Rough figures, taken from calculations and perturbed at random

Formula, Space group, Case, Functional, Remark, Result
zinc-blende ZnSe, F-43m, N–In complex (N_{Se}–In_{Zn}), approximate HSE06, -, "complex binding energy (neutral defects, energy cost of separating the pair) 2.97 eV"
HZO, Pc, "Y–Ta complex (Y_{Zr}–Ta_{Hf}), an ordered alloy", approximate HSE06, some electrons of Ta_Hf–Y_Zr(-3) may be the host's own, trap level E_t − E_v (3-/-) 5.58 eV
magnesia, Fm-3m, Sc–Al complex (Sc_{Mg}–Al_{Mg}), approximate HSE06, at or just beyond a band edge in HSE06, trap depth E_c − E_t (0/+) -0.12 eV
α-gallium(III) nitride, -, Cd–Be complex (Cd_{Ga}–Be_{Ga}), approximate HSE06, -, "complex binding energy (E_F at midgap, energy cost of separating the pair) -0.27 eV"
zinc-blende SiGe, -, "vacancy–P complex (v_{Si}–P_{Ge}), an ordered alloy", approximate HSE06, -, trap level E_t − E_v (0/+) -0.12 eV
wurtzite zinc(II) oxide, -, H–Sn complex (H_{i}–Sn_{Zn}), approximate HSE06, Sn_Zn–H_i(+3) is lower with its parts further apart, "complex binding energy (E_F at midgap, energy cost of separating the pair) -1.3 eV"
beta-gallia, -, Li–In complex (Li_{Ga}–In_{Ga}), approximate HSE06, the host may rearrange around In_Ga–Li_Ga(+2), "complex binding energy (Fermi level at the host's own trapped hole's level, energy cost of separating the pair) 0.6 eV"
alpha-aluminium oxide, -, N–Ge complex (N_{O}–Ge_{Al}), approximate HSE06, -, trap level E_t − E_v (0/+) 2.07 eV
diamond cubic silicon, Fd-3m, Na–C complex (Na_{i}–C_{Si}), approximate HSE06, the host may rearrange around C_Si–Na_i(-1), trap level E_t − E_v (-/+) 0.65 eV
wurtzite AlN, P63mc, Ge on Al's site next to Zn on Al's site, approximate HSE06, -, trap level E_t − E_v (0/+) 0 eV
4H-silicon carbide, -, P–Ga complex (P_{Si}–Ga_{Si}), approximate HSE06, -, "complex binding energy (neutral defects, energy cost of separating the pair) 4.06 eV"
fcc iridium, -, diffusion of Ir-site In via Ir vacancies, approximate r²SCAN, -, migration barrier in all three dimensions 3.2 eV